Estimates, from a fitted model

Sr2CaCr4Ga2O12 / ML-estimated thermal conductivity / 2.73 W/(m K)
triclinic HgCSI3O3 [P-1] / ML-estimated volume per atom / 24.0 Å^3